{"formula": "LaNiZn", "sg": "Amm2", "xc": "ML-r2SCAN meta-GGA", "DOS(EF) [per eV per atom]": 0.644}
{"formula": "YSn5S6", "sg": "C2/m, monoclinic", "xc": "ML-r2SCAN meta-GGA", "DOS(EF) [per eV per atom]": 0.214}
{"formula": "Mg5Pd3", "sg": "I4/mcm", "xc": "ML-r2SCAN meta-GGA", "DOS(EF) [per eV per atom]": 0.336}
{"formula": "Gd2AuGe", "sg": "Amm2, orthorhombic", "xc": "ML-r2SCAN meta-GGA", "DOS(EF) [per eV per atom]": 0.393}
{"formula": "CaAgZn5", "sg": "Pnma, orthorhombic", "xc": "ML-r2SCAN meta-GGA", "DOS(EF) [per eV per atom]": 0.300}
{"formula": "Ta5Mo11", "sg": "Pm", "xc": "ML-r2SCAN meta-GGA", "DOS(EF) [per eV per atom]": 0.432}
{"formula": "Dy2MgGa6Co3Pd2", "sg": "I4/mmm, tetragonal", "xc": "ML-r2SCAN meta-GGA", "DOS(EF) [per eV per atom]": 0.448}
{"formula": "CoMnS2", "sg": "P-4m2, tetragonal", "xc": "ML-r²SCAN+rVV10", "DOS(EF) [per eV per atom]": 0.258}
{"formula": "CaBe2Co6Ge", "sg": "P6/mmm", "xc": "ML-r2SCAN meta-GGA", "DOS(EF) [per eV per atom]": 0.562}
{"formula": "ScZr2NbN4", "sg": "P2/m, monoclinic", "xc": "ML-r2SCAN meta-GGA", "DOS(EF) [per eV per atom]": 0.347}
{"formula": "Ti4Al11In4Ag5", "sg": "P321, trigonal", "xc": "ML-r2SCAN meta-GGA", "DOS(EF) [per eV per atom]": 0.376}
{"formula": "La5Ga4Co2SiB", "sg": "I4/mcm", "xc": "ML-r2SCAN meta-GGA", "DOS(EF) [per eV per atom]": 0.545}
{"formula": "Hf2PdCu2", "sg": "P4/mbm", "xc": "ML-r2SCAN meta-GGA", "DOS(EF) [per eV per atom]": 0.76}
{"formula": "La2Pd4Pt", "sg": "C2/m, monoclinic", "xc": "ML-r2SCAN meta-GGA", "DOS(EF) [per eV per atom]": 0.337}
{"formula": "IrGaS4", "sg": "P-3m1", "xc": "ML-r2SCAN meta-GGA", "DOS(EF) [per eV per atom]": 0.467}
{"formula": "Al4ZnFe30Si3", "sg": "P3, trigonal", "xc": "ML-r2SCAN meta-GGA", "DOS(EF) [per eV per atom]": 0.589}
{"formula": "TiHfSe4", "sg": "P2/m, monoclinic", "xc": "ML-r²SCAN+rVV10", "DOS(EF) [per eV per atom]": 0.0472}
{"formula": "Y2PGe2", "sg": "Immm, orthorhombic", "xc": "ML-r2SCAN meta-GGA", "DOS(EF) [per eV per atom]": 0.344}
{"formula": "NbS4", "sg": "P4/mcc, tetragonal", "xc": "ML-r2SCAN meta-GGA", "DOS(EF) [per eV per atom]": 0.218}
{"formula": "Nb3Ga8In", "sg": "Cm, monoclinic", "xc": "ML-r2SCAN meta-GGA", "DOS(EF) [per eV per atom]": 0.310}
{"formula": "Y2Ni3P4", "sg": "P-4m2, tetragonal", "xc": "ML-r2SCAN meta-GGA", "DOS(EF) [per eV per atom]": 0.291}
{"formula": "Ba2W2N5", "sg": "C2/m, monoclinic", "xc": "ML-r2SCAN meta-GGA", "DOS(EF) [per eV per atom]": 0.122}
{"formula": "Ti2WNiCo2Al2", "sg": "P-4m2, tetragonal", "xc": "ML-r2SCAN meta-GGA", "DOS(EF) [per eV per atom]": 0.369}
{"formula": "LaAl10In3Fe3Ni15", "sg": "P4/mmm, tetragonal", "xc": "ML-r2SCAN meta-GGA", "DOS(EF) [per eV per atom]": 0.521}
{"formula": "PdMnFeO3", "sg": "P2_1/m, monoclinic", "xc": "ML-r²SCAN+rVV10", "DOS(EF) [per eV per atom]": 0.198}
{"formula": "GeMo2N4", "sg": "Pnma, orthorhombic", "xc": "ML-r2SCAN meta-GGA", "DOS(EF) [per eV per atom]": 0.0616}
{"formula": "ZrTaMoIr", "sg": "F-43m, cubic", "xc": "ML-r2SCAN meta-GGA", "DOS(EF) [per eV per atom]": 0.248}
{"formula": "Eu5Nb3O7S6", "sg": "Pmmn, orthorhombic", "xc": "ML-r2SCAN meta-GGA", "DOS(EF) [per eV per atom]": 0.94}
{"formula": "Co5Cu3Al8", "sg": "Pm-3m", "xc": "ML-r2SCAN meta-GGA", "DOS(EF) [per eV per atom]": 0.247}
{"formula": "Ba9Sr6Sc2B6W", "sg": "P6_3/mmc, hexagonal", "xc": "ML-r2SCAN meta-GGA", "DOS(EF) [per eV per atom]": 0.73}
{"formula": "Sr2Rh4Zn3", "sg": "C2/m, monoclinic", "xc": "ML-r2SCAN meta-GGA", "DOS(EF) [per eV per atom]": 0.555}
{"formula": "Ba2Ag4Sn5", "sg": "Immm", "xc": "ML-r2SCAN meta-GGA", "DOS(EF) [per eV per atom]": 0.402}